{"formula": "orthorhombic Cs3PdPb4", "sg": "Pmmn, no. 59", "xc": "ML-r²SCAN", "shear modulus [GPa]": 5.5}
{"formula": "film of Bi2TeO5(100) [Aem2] on YGe3(001) [Cmcm]", "xc": "ML-r²SCAN+rVV10", "remark": "this method failed a lab check", "work of separation [J/m^2]": 0.96}
{"formula": "ZnGeP2(110) [I-42d] deposited on Cu3VS4(110) [P-43m]", "xc": "ML-r²SCAN+rVV10 with HSE06 band edges", "valence band step from Cu3VS4 to ZnGeP2 [eV]": 0.23}
{"formula": "Sb(0001) contact to monolayer MoSSe (S side down)", "xc": "ML-r²SCAN+rVV10 with HSE06 band edges", "remark": "this method failed a lab check", "Schottky barrier to the conduction band [eV]": 0.13}
{"formula": "monoclinic Ag2C2O4", "sg": "P21/c, no. 14", "xc": "ML-r²SCAN", "remark": "without LO-TO splitting", "highest-frequency Γ mode without LO–TO splitting [cm^-1]": 1665}
{"formula": "orthorhombic Sc3RhAg2", "sg": "Cmmm, no. 65", "xc": "ML-r²SCAN", "estimated E_gap [eV]": 0.00}
{"formula": "film of GaSb(110) [F-43m] on PtSb(10-10) [P63/mmc]", "xc": "ML-r²SCAN+rVV10", "remark": "this method failed a lab check", "work of separation [J/m^2]": 0.99}
{"formula": "monoclinic TiMgO3", "sg": "P21/m, no. 11", "xc": "ML-r²SCAN and r²SCAN+rVV10", "total (electronic + ionic) dielectric constant": 9.7}
{"formula": "monoclinic CaMoO4 (calcium molybdate)", "sg": "P21/c, no. 14", "case": "oxygen-site chlorine", "xc": "ML-r²SCAN with HSE06 band edges", "remark": "further charges may be stable", "ε(+1/0) − Ev [eV]": 3.90}
{"formula": "amorphous Hf59Te25Ge16 oxide", "xc": "ML-r²SCAN with HSE06's shift", "remark": "a learned potential made the glass; this method failed a lab check", "estimated optical gap E_opt from Tauc extrapolation [eV]": 4.25}
{"formula": "tetragonal La2AuPd4Ge3", "sg": "P-4m2, no. 115", "xc": "ML-r²SCAN", "plasma frequency [eV]": 4.18}
{"formula": "stack of two Nb2PdSe6 monolayers", "xc": "ML-r²SCAN+rVV10", "remark": "this method failed a lab check", "work of separation [J/m^2]": 0.355}
{"formula": "orthorhombic RbSrBi", "sg": "Pnma, no. 62", "case": "temperature: 300", "xc": "ML-r²SCAN", "isotopically pure average lattice thermal conductivity at 300 K (r2SCAN, BTE) [W m⁻¹ K⁻¹]": 0.72}
{"formula": "orthorhombic LaRh4Ga2", "sg": "Cmmm, no. 65", "case": "(010) face", "xc": "ML-GGA-PBEsol", "WF [eV]": 2.73}
{"formula": "monoclinic NaLi5Br6", "sg": "C2/m, no. 12", "xc": "ML-r²SCAN+rVV10, averaged at 300 K", "avg. mh* [m₀]": 1.59}
{"formula": "film of SiO2(10-10) [P3221] on SiC(110) [F-43m], coincidence cell 2", "xc": "ML-r²SCAN+rVV10", "remark": "this method failed a lab check", "work of separation [J/m^2]": 3.33}